A fitted model's guesses for known or invented materials:

According to ML-r2SCAN meta-GGA, Mn2CuSb3 (P-4m2) has a bulk elastic modulus of 62 GPa.
At the ML-r2SCAN meta-GGA level, K4UO2(AsO4)2 (P4_2/nmc) shows a shear modulus G of 21 GPa.
At the ML-r2SCAN+rVV10 level, C8H8BrNO2 (P21) shows an average electron effective mass of 6 m0.
At the ML-r2SCAN meta-GGA level, the a-SiO2/a-HfO2 interface with Gd–Ho oxide interlayer (cation ratio 50:50) (remark: a learned potential made the glass; this method failed a lab check; the HfO2 is largely crystalline) shows a threshold voltage shift of -0.39 V.